Machine-learning estimates, not calculations

Compound & System & Theory & Remark & Result \\
\hline
baddeleyite-type HfO2 & In_Hf-O_i pair & ML-HSE06 & shallow levels aren't counted & transition level above valence band (+1/0) 1.25 eV \\
3C-SiC & interstitial Li next to interstitial Mn & estimated HSE06 & - & defect-pair binding energy for Li_i(+1) + Mn_i(0) → Li_i–Mn_i(+1) 0.42 eV \\